Machine-learning estimates, not calculations

At the ML-predicted r2SCAN+rVV10 level, P3121 IrGe4(10-11) on I-42d CuAlS2(110) (remark: this method failed a lab check: work of separation) shows a work of separation W_sep of 0.7 J m⁻².
According to ML-predicted r2SCAN+rVV10, WSi2 (101) [I4/mmm] on BaO2 (110) [I4/mmm] (remark: this method failed a lab check: work of separation) has a work of separation W_sep of 3 J m⁻².
According to ML-predicted r2SCAN+rVV10, Er (10-10) [P6_3/mmc] on YGe3 (010) [Cmcm] has a work of separation W_sep of 3.4 J m⁻².
At the ML-predicted r2SCAN+rVV10 level, Nb3S4 (10-10) [P6_3/m] on Ag (110) [Fm-3m] shows a work of separation W_sep of 1.4 J m⁻².
According to ML-predicted r2SCAN+rVV10, Ir (110) [Fm-3m] on Bi4Te3 (10-14) [R-3m] (remark: this method failed a lab check: work of separation) has a work of separation W_sep of 2.7 J m⁻².
At the ML-predicted r2SCAN+rVV10 level, IrGe4 (10-11) [P3_121] on CuSe2 (101) [Pnnm] shows a work of separation W_sep of 1 J m⁻².
According to ML-predicted r2SCAN+rVV10, RbIO3 (11-20) [R3m] on NaRhO2 (10-14) [R-3m] has a work of separation W_sep of 1 J m⁻².
At the ML-predicted r2SCAN+rVV10 level, HfW2 (100) [Fd-3m] on Mo (111) [Im-3m] shows a work of separation W_sep of 5.1 J m⁻².
At the ML-predicted r2SCAN+rVV10 level, ZrH2 (101) [I4/mmm] on RbHoS2 (10-14) [R-3m] (remark: this method failed a lab check: work of separation) shows a work of separation W_sep of 0.8 J m⁻².
At the ML-predicted r2SCAN+rVV10 level, Co2MnGa (111) [Fm-3m] on Li2S (111) [Fm-3m] (remark: this method failed a lab check: work of separation) shows a work of separation W_sep of 1.6 J m⁻².
According to ML-predicted r2SCAN+rVV10, NiSb2 (101) [Pnnm] on Mg2Si (110) [Fm-3m] (remark: this method failed a lab check: work of separation) has a work of separation W_sep of 1.3 J m⁻².
According to ML-predicted r2SCAN+rVV10, FeNi3 (110) [Pm-3m] on Sr3SiO (010) [Pnma] (remark: this method failed a lab check: work of separation) has a work of separation W_sep of 1.6 J m⁻².
According to ML-predicted r2SCAN+rVV10, Fe3Al (100) [Fm-3m] on MoC (11-20) [P-6m2] has a work of separation W_sep of 4.6 J m⁻².
At the ML-predicted r2SCAN+rVV10 level, Os (0001) in contact with LaOCl (001) (matlockite structure) (remark: this method failed a lab check: a work of adhesion's change between two substrates) shows a work of separation W_sep of 0.7 J m⁻².
According to ML-predicted r2SCAN+rVV10, HfRu (110) [Pm-3m] on Hf5Te4 (110) [I4/m] has a work of separation W_sep of 2.1 J m⁻².
According to ML-predicted r2SCAN+rVV10, Tl(0001) on Ta2C(01−12) (anti-CdI2 structure) (remark: this method has passed no lab check, and failed one on pairs that react) has a work of separation W_sep of 2.1 J m⁻².
At the ML-predicted r2SCAN+rVV10 level, PdGa (111) [P2_13] on PrB6 (111) [Pm-3m] shows a work of separation W_sep of 2.1 J m⁻².
At the ML-predicted r2SCAN+rVV10 level, Rb2S (110) [Fm-3m] on Ca2Nb2O7 (110) [Fd-3m] shows a work of separation W_sep of 0.7 J m⁻².
At the ML-predicted r2SCAN+rVV10 level, KTaO3 (100) [Pm-3m] on TlBr (100) [Pm-3m] shows a work of separation W_sep of 0.6 J m⁻².
At the ML-predicted r2SCAN+rVV10 level, MgO2H2 (0001) [P-3m1] on SnTe (100) [Fm-3m] shows a work of separation W_sep of 0.2 J m⁻².
According to ML-predicted r2SCAN+rVV10, Ir3Si4 (100) [Pnma] on IrGe (001) [Pnma] has a work of separation W_sep of 4 J m⁻².
At the ML-predicted r2SCAN+rVV10 level, BeSe (110) [F-43m] on CdSe (11-20) [P6_3mc] shows a work of separation W_sep of 0.2 J m⁻².
According to ML-predicted r2SCAN+rVV10, Fm-3m TaC(100) on Imm2 Cu2SnTe3(010) has a work of separation W_sep of 0.9 J m⁻².
At the ML-predicted r2SCAN+rVV10 level, Re (0001) in contact with SrHfO3 (001) (orthorhombic perovskite structure) (remark: this method failed a lab check: a work of adhesion's change between two substrates) shows a work of separation W_sep of 1.6 J m⁻².
At the ML-predicted r2SCAN+rVV10 level, P63/mmc Ti2AlN(0001) on P-3m1 PtSe2(0001) shows a work of separation W_sep of 2.8 J m⁻².
According to ML-predicted r2SCAN+rVV10, Nb3Sn (100) [Pm-3n] on Ra (100) [Im-3m] has a work of separation W_sep of 1.6 J m⁻².
At the ML-predicted r2SCAN+rVV10 level, WB (001) [I4_1/amd] on Cu3AsS4 (110) [Pmn2_1] (remark: this method failed a lab check: work of separation) shows a work of separation W_sep of 1.7 J m⁻².
According to ML-predicted r2SCAN+rVV10, TaSe3 (001) [P2_1/m] on TiAl (101) [P4/mmm] has a work of separation W_sep of 1.8 J m⁻².
At the ML-predicted r2SCAN+rVV10 level, P63/mmc TiSe(10-10) on P21/m TiS3(101) (remark: this method failed a lab check: work of separation) shows a work of separation W_sep of 0.7 J m⁻².
At the ML-predicted r2SCAN+rVV10 level, P4/nmm PbClF(001) on Fm-3m Li3Sb(100) shows a work of separation W_sep of 0.5 J m⁻².
At the ML-predicted r2SCAN+rVV10 level, RbDyO2 (0001) [R-3m] on Ba2ZrS4 (001) [I4/mmm] shows a work of separation W_sep of 0.3 J m⁻².
According to ML-predicted r2SCAN+rVV10, CoSi2 (110) [Fm-3m] on BaF2 (110) [Fm-3m] (remark: this method failed a lab check: work of separation) has a work of separation W_sep of 0.5 J m⁻².